GeTaWS7 (space group P2/m, no. 10)
functional: ML-r2SCAN+rVV10
bulk resistivity times mean free path along the axis where the product is largest: 405 ×10⁻¹⁶ Ω m²